Neural-network predictions for known or invented materials (not calculations)

When a-SiO<sub>2</sub>/(W,Yb)O<sub>x</sub>/a-HfO<sub>2</sub> (W:Yb = 50:50 in the interlayer) is calculated with ML-r2SCAN meta-GGA (remark: a learned potential made the glass; this method failed a lab check; the HfO2 is largely crystalline), the ΔV<sub>T</sub> is -0.102 V.

When a-SiO<sub>2</sub>/(Th,W)O<sub>x</sub>/a-HfO<sub>2</sub> (Th:W = 75:25 in the interlayer) is calculated with ML-r2SCAN meta-GGA (remark: a learned potential made the glass; this method failed a lab check; the HfO2 is largely crystalline), the ΔV<sub>T</sub> is -0.311 V.

We ran ML-r2SCAN meta-GGA on a-SiO<sub>2</sub>/(Pa,Li)O<sub>x</sub>/a-HfO<sub>2</sub> (Pa:Li = 75:25 in the interlayer) (remark: a learned potential made the glass; this method failed a lab check; the HfO2 is largely crystalline) and found that its ΔV<sub>T</sub> is -0.410 V.

When a-SiO<sub>2</sub>/(Mg,W)O<sub>x</sub>/a-HfO<sub>2</sub> (Mg:W = 50:50 in the interlayer) is calculated with ML-r2SCAN meta-GGA (remark: a learned potential made the glass; this method failed a lab check; the HfO2 is largely crystalline), the ΔV<sub>T</sub> is -0.200 V.

When a-SiO<sub>2</sub>/(Ti,Cs)O<sub>x</sub>/a-HfO<sub>2</sub> (Ti:Cs = 75:25 in the interlayer) is calculated with ML-r2SCAN meta-GGA (remark: a learned potential made the glass; this method failed a lab check; the HfO2 is largely crystalline), the ΔV<sub>T</sub> is -0.651 V.

When a-SiO<sub>2</sub>/(Ti,Ba)O<sub>x</sub>/a-HfO<sub>2</sub> (Ti:Ba = 75:25 in the interlayer) is calculated with ML-r2SCAN meta-GGA (remark: a learned potential made the glass; this method failed a lab check; the HfO2 is largely crystalline), the ΔV<sub>T</sub> is -0.495 V.

We ran ML-r2SCAN meta-GGA on a-SiO<sub>2</sub>/(Li,Sc)O<sub>x</sub>/a-HfO<sub>2</sub> (Li:Sc = 50:50 in the interlayer) (remark: a learned potential made the glass; this method failed a lab check; the HfO2 is largely crystalline) and found that its ΔV<sub>T</sub> is -0.590 V.

When amorphous SiO2/HfO2 with an oxide layer of 75% Al and 25% Hg is calculated with ML-r2SCAN meta-GGA (remark: a learned potential made the glass; this method failed a lab check; the HfO2 is largely crystalline), the ΔV<sub>T</sub> is -0.336 V.

When a-SiO<sub>2</sub>/TeO_x/a-HfO<sub>2</sub> is calculated with ML-r2SCAN meta-GGA (remark: a learned potential made the glass; this method failed a lab check; the HfO2 is largely crystalline), the ΔV<sub>T</sub> is -0.913 V.

We ran ML-r2SCAN meta-GGA on amorphous SiO2/HfO2 with an oxide layer of 75% Ho and 25% B (remark: a learned potential made the glass; this method failed a lab check; the HfO2 is largely crystalline) and found that its ΔV<sub>T</sub> is -0.279 V.

We ran ML-r2SCAN meta-GGA on an amorphous SiO<sub>2</sub>/HfO<sub>2</sub> gate stack with 10.9×10¹⁴ cations/cm² in its CeO_x dipole layer (remark: a learned potential made the glass; this method failed a lab check; the HfO2 is largely crystalline) and found that its ΔV<sub>T</sub> is -0.486 V.

We ran ML-r2SCAN meta-GGA on a-SiO<sub>2</sub>/(Ho,Gd)O<sub>x</sub>/a-HfO<sub>2</sub> (Ho:Gd = 75:25 in the interlayer) (remark: a learned potential made the glass; this method failed a lab check; the HfO2 is largely crystalline) and found that its ΔV<sub>T</sub> is -0.367 V.